These calculated values have been blurred a little, so none is exact.

The approximate HSE data give the migration barrier along [1 0 1] for Pt diffusing interstitially in zirconia (P2_1/c, monoclinic, monoclinic, q=+2) as 3.55 eV.
The approximate HSE result for the migration barrier in the (0 0 1) plane of Mg diffusing interstitially in aluminum nitride (P6_3mc, hexagonal, wurtzite, q=+2) is about 1.65 eV.
The entry for Ti diffusing interstitially in yttrium oxide (Ia-3, cubic, bixbyite, q=+2, unpaired electrons: 2) records the approximate r²SCAN energy barrier for three-dimensional migration as 2.4 eV.
The approximate r²SCAN number for the energy barrier for three-dimensional migration of Co diffusing interstitially in cadmium telluride (F-43m, cubic, zinc-blende, q=+2, unpaired electrons: 3) is about 0.3 eV.
Entry for N migration by the interstitial mechanism in CdTe (F-43m, zinc-blende, charge +1, unpaired electrons: 2): approximate HSE energy barrier for three-dimensional migration = about 1.22 eV.
For Au diffusing interstitially in cuprous oxide (Pn-3m, cubic, cuprite, q=+1) (remark: The lowest form's or the saddle's largest moves, in the smaller cell and then in HSE06, add up to over 0.8 Å, so HSE06's value is less sure), the energy barrier for three-dimensional migration at the approximate r²SCAN level of theory is 0.16 eV.
Entry for W diffusing interstitially in indium gallium arsenide InGaAs2 (P-4m2, tetragonal, ordered zinc-blende, q=+2, unpaired electrons: 2) (remark: The search reached its limit of time before it had tried every likely hop, so a lower path is likelier than usual; If the spin changes on the way, to 4 unpaired electrons, the barrier in HSE06 could be as low as 0.90 eV): approximate HSE migration barrier in the (0 0 1) plane = about 1.1 eV.
Result for Ge diffusing interstitially in gallium oxide (C2/m, monoclinic, β-phase, q=+4) (remark: In r2SCAN a form with the displaced host atom further from the guest, or the host further rearranged, lies up to 0.1 eV below the lowest compact form), approximate r²SCAN level, migration barrier along [0 0 1]: about 1.0 eV.
Note that the approximate HSE energy barrier for three-dimensional migration for Na diffusing interstitially in zinc telluride (F-43m, cubic, zinc-blende, q=+1) is 1.27 eV.
Within approximate r²SCAN, the migration barrier in the (0 0 1) plane for Si migration by the vacancy mechanism in GaN (P63mc, wurtzite, on Ga's site, paired with a vacancy of Ga, charge -2) comes to 3.16 eV.
Using approximate HSE, we find that the energy barrier for three-dimensional migration for V_Zn-mediated Sn_Zn diffusion in zinc telluride (F-43m, cubic, zinc-blende, q=0) is 1.3 eV.
Note that the approximate HSE migration barrier in the (1 0 0) plane for Cl diffusing interstitially in zirconia (P2_1/c, monoclinic, monoclinic, q=-1) (remark: The r2SCAN search in 240 sites also met a path whose top is at only about 1.1 eV) is 1.42 eV.
Checked the approximate r²SCAN migration barrier in the (0 0 1) plane for Mn diffusing interstitially in tungsten disulfide (P6_3/mmc, hexagonal, bulk 2H, q=0, unpaired electrons: 3) (remark: In r2SCAN, at the highest saddle, 1.0 electrons are in levels that lie above the host's conduction edge or under 0.15 eV below it, so they may be the host's, and the defect may not hold this charge there) and got about 0.45 eV.
Within the approximate HSE approximation, the migration barrier in the (0 0 1) plane for V_O-mediated Cl_O diffusion in tin monoxide (P4/nmm, tetragonal, tetragonal, q=+3) (remark: The lowest form's or the saddle's largest moves, in the smaller cell and then in HSE06, add up to over 0.8 Å, so HSE06's value is less sure) takes the value 1.3 eV.
In the case of Br migration by the interstitial mechanism in Si3N4 (P63/m, β-phase, charge +1), the migration barrier along [0 0 1] from approximate r²SCAN is about 0.24 eV.
With exchange and correlation described by approximate r²SCAN, the energy barrier for three-dimensional migration for N migration by the vacancy mechanism in GaP (F-43m, zinc-blende, on P's site, paired with a vacancy of P, charge -1) is 2.8 eV.
